Estimates for ideal, clean interfaces

- Pmmn copper monotelluride (001) grown on C2/m Ga4GeO8(001): ML-r2SCAN+rVV10 (remark: this method failed a lab check: work of separation) W_sep 0.3 J/m²
- Imm2 Cu2SnTe3(010) grown on Fm-3m lanthanum monoselenide (100): ML-r2SCAN+rVV10 W_sep 1 J/m²
- P4/mmm Ba2Nb5O9(001) grown on P2_1/m zirconium tritelluride (001): ML-r2SCAN+rVV10 W_sep 1.2 J/m²
- Pnma chrome carbide (001) grown on Aem2 Ta3S2(010): ML-r2SCAN+rVV10 W_sep 1.7 J/m²
- P6_3/mmc beryllium(10-10) grown on Pm-3m scandium trialuminide (111): ML-r2SCAN+rVV10 W_sep 2.6 J/m²
- P6/mmm YGa2(11-20) grown on P-3m1 palladium ditelluride (0001): ML-r2SCAN+rVV10 W_sep 1.6 J/m²
- Pm-3m NdZn(110) on R-3m MgCN2(11-20): ML-r2SCAN+rVV10 (remark: this method failed a lab check: work of separation) W_sep 1.1 J/m²
- Fd-3m TiW(111) [bcc (111)] grown on P6_3/mmc titanium aluminum carbide 312 (0001): ML-r2SCAN+rVV10 W_sep 4.3 J/m²
- P6_3/mmc ruthenium(0001) grown on Pm-3m rubidium auride oxide (110): ML-r2SCAN+rVV10 (remark: this method failed a lab check: work of separation) W_sep 0.6 J/m²
- P213 CoSi(100) on Fm-3m PaAs(100): ML-r2SCAN+rVV10 W_sep 2.5 J/m²
- R-3m PdCoO2(0001) grown on I4/mmm Hf3Te2(001): ML-r2SCAN+rVV10 W_sep 2.2 J/m²
- P-31c Ti3O(10-11) grown on Pnma strontium carbonate (101): ML-r2SCAN+rVV10 (remark: this method failed a lab check: work of separation) W_sep 1.2 J/m²